ML estimates (not calculations).

Compound & Theory & Interface energy [J/m²] \\
\hline
AlGaN$_2$(0001) with a TaSi$_2$ overlayer & ML-r2SCAN meta-GGA & 1.8 \\